Neural-network predictions for possibly hypothetical materials:

| Crystal | Symmetry | Case | Functional | Energy to exchange two nearby atoms [eV] |
|---|---|---|---|---|
| MoScC₂ | Pnma, #62 | (Mo_Sc + Sc_Mo) defect complex, charge: 0 | ML-DFT (r2SCAN) | 1.61 |